Machine-learning estimates, not calculations

Q: What does estimated HSE06 give for Pt on C's site next to interstitial Mn in 4H-SiC (P63mc)?
A: The energy released by the reaction Pt_C(+1) + Mn_i(+2) → Pt_C–Mn_i(+3) is 0.43 eV.

Q: What does ML-estimated HSE06 give for a single N atom replacing Ga paired with an extra H atom between lattice sites at nearest-neighbour distance in wurtzite GaN (P63mc) (remark: shallow levels aren't counted)?
A: The energy of the +1/0 transition above the valence band top is 1.83 eV.

Task: estimate the surrogate HSE06 result for titanium in place of one molybdenum atom beside barium replacing a molybdenum atom in bulk 2H-MoS2 (remark: shallow levels aren't counted).
Answer: position of the -2/-3 level above the VBM 1.34 eV

Q: What does ML-predicted HSE06 give for a complex of Au substituting for Si and Pt at a Si site in silicon?
A: The energy lowering upon pairing, Au_Si(-1) + Pt_Si(0) → Au_Si–Pt_Si(-1) is 1.59 eV.

Task: estimate the estimated HSE06 result for Fe on Zn's site next to a vacancy of Zn in zinc-blende ZnSe (F-43m) (remark: shallow levels aren't counted).
Answer: transition level for +1/0 relative to the VBM 0.28 eV

Task: estimate the ML-predicted HSE06 result for Cl substituting for N next to a Ge_Si substitution in sinoite (Si2N2O).
Answer: complex binding energy for total charge +2 0.24 eV

Q: What does ML-estimated HSE06 give for the Ge_Zn-Sn_Zn complex in wurtzite ZnO (remark: shallow levels aren't counted)?
A: The +4/+2 level, VBM-referenced is 1.4 eV.

Task: estimate the surrogate HSE06 result for interstitial Li next to interstitial O in HfZrO4 (Pc) (an ordered alloy).
Answer: binding energy (positive if they attract) (between neutral defects) 2.86 eV

Q: What does surrogate HSE06 give for Lu substituting for C and a single Be atom replacing C on neighbouring sites in diamond?
A: The binding energy (positive if they attract) (Be_C(0) + Lu_C(+1) → Be_C–Lu_C(+1)) is 6.26 eV.

Task: estimate the surrogate r2SCAN result for the Al interstitial in the +1 charge state in GeO2 (P42/mnm) (rutile).
Answer: migration energy 1.28 eV

Q: What does ML-predicted HSE06 give for the interstitial Ru atom with charge +1 in bulk hexagonal BN?
A: The energy barrier for diffusion (excluding formation) is 0.55 eV.

Task: estimate the ML-HSE06 result for S substituting for P adjacent to the Li_In substitutional defect in ZB InP (remark: shallow levels aren't counted).
Answer: ε(0/-1) above the valence band maximum 0.09 eV

Q: What does surrogate r2SCAN give for Mn migration by the interstitial mechanism in AlN (P63mc) (wurtzite, charge +2)?
A: The migration barrier is 2.12 eV.

Task: estimate the ML-estimated HSE06 result for the 1NN complex of Si on the O sublattice with the K_La substitutional defect in hexagonal La2O3.
Answer: pair binding energy (K_La(-2) + Si_O(+2) → K_La–Si_O(0)) 1.27 eV

Task: estimate the ML-estimated HSE06 result for a Si_Sn substitution beside La on the Sn site in rutile SnO2 (P42/mnm) (remark: shallow levels aren't counted).
Answer: energy of the 0/-1 transition below the conduction band bottom 1.62 eV

Q: What does estimated HSE06 give for the K_i defect and Sc substituting for Si side by side in α-quartz SiO2 (remark: shallow levels aren't counted)?
A: The 0/-2 thermodynamic level below the CBM is 0.48 eV.